Calculated results with some random noise added

approximate HSE06 gives a single Al atom replacing Si next to a single B atom replacing C in 4H-SiC a binding energy (positive if they attract) (Al_Si(-1) + B_C(-1) → Al_Si–B_C(-2)) of -0.92 eV. approximate HSE06 predicts that one Ta atom in place of a host Hf atom immediately neighbouring C at a site normally held by O in monoclinic HfO2 has a +3/+2 thermodynamic level (from VBM) of 2.34 eV.